Surrogate-model predictions

We ran ML-estimated r2SCAN+rVV10 on orthorhombic Mo2C(101) on orthorhombic W2C(101) and found that its work per unit area to separate the interface into two free surfaces is 6.93 J/m^2.

We ran ML-estimated r2SCAN+rVV10 on Fm-3m CsF(110) on Pbcn MgTe2O5(110) and found that its work per unit area to separate the interface into two free surfaces is 0.72 J/m^2.